{"compound": "KIn2Br3 (105)", "space_group": "I4/mmm", "method": "ML-r²SCAN+rVV10", "surface energy per unit area [J/m²]": 0.20}